# Properties predicted by machine learning for materials that may not exist

ML-r²SCAN run on LaZr2Fe9 (space group R-3m) finished: modulus of elasticity = 168 GPa
ML-r²SCAN run on CaIr2In (space group Fm-3m) finished: modulus of elasticity = 156 GPa